Machine-learning estimates, not calculations

Calculations on the nearest-neighbour configuration of C at a site normally held by O and substitutional B on the Zr site in monoclinic ZrO2 with estimated HSE06 (remark: shallow levels aren't counted) yield a transition level above valence band (+3/+1) of 3.18 eV.
With ML-HSE06, we obtain for the nearest-neighbour configuration of substitutional P on the B site and substitutional C on the N site in h-BN (remark: shallow levels aren't counted) a transition level below conduction band (0/-1) of 1.14 eV.
With ML-predicted HSE06 hybrid DFT, we obtain for vanadium at an interstitial site neighboring substitutional Ti in silicon a pairing energy (Ti_Si^0 + vanadium_i^2+ ⇌ (Ti_Si–vanadium_i)^2+, positive if bound) of 0.43 eV.